Calculated results with some random noise added

[approximate HSE06] monoclinic hafnium oxide, Sn–H defect pair (Sn_Hf–H_i): binding energy of the complex for (Sn_Hf-H_i)^{•} from Sn_Hf^{×} + H_i^{•} (positive = bound) = -0.12 eV
[approximate HSE06] 2H-aluminum nitride, B–Ga defect pair (B_Al–Ga_Al): binding energy of the complex for (B_Al-Ga_Al)^{•} from B_Al^{•} + Ga_Al^{×} (positive = bound) = 0.14 eV
[approximate HSE06] bixbyite indium oxide (space group Ia-3), Ga–vacancy defect pair (Ga_In–Vac_In): binding energy of the complex for (Ga_In-Vac_In)′ from Ga_In^{×} + Vac_In′ (positive = bound) = -0.23 eV
[approximate HSE06] hexagonal La2O3 (space group P-3m1), Zr on La's site next to interstitial O: binding energy of the complex for (Zr_La-O_i)^{•} from Zr_La^{•} + O_i^{×} (positive = bound) = 0.72 eV
[approximate HSE06] diamond cubic silicon, N–Se defect pair (N_Si–Se_Si): binding energy of the complex for neutral defects (positive = bound) = 2.5 eV
[approximate HSE06] ordered Hf0.5Zr0.5O2 (space group Pc), Mg–Ta defect pair (Mg_Hf–Ta_Hf), modeled as an ordered alloy (remark: the host may rearrange around Mg_Hf–Ta_Hf(+2); the host may rearrange around Mg_Hf(+1); a lower state of Mg_Hf(+1) may be missing): binding energy of the complex for Fermi level at the host's own trapped hole's level (positive = bound) = 0.51 eV
[approximate HSE06] hexagonal gallium nitride, Fe–In defect pair (Fe_Ga–In_Ga): binding energy of the complex for neutral defects (positive = bound) = -0.07 eV
[approximate HSE06] 4H-silicon carbide, Cl–Ti defect pair (Cl_C–Ti_Si): binding energy of the complex for (Cl_C-Ti_Si)^{×} from Cl_C^{×} + Ti_Si^{×} (positive = bound) = 0.96 eV